Estimates for ideal, clean interfaces

the Cu$_2$SnTe$_3$ (101) (Imm2)/Nb$_3$Te (111) (Pm$\bar{3}$n) interface was studied in surrogate r²SCAN+rVV10, where its work of separation equals 2.79 J/m².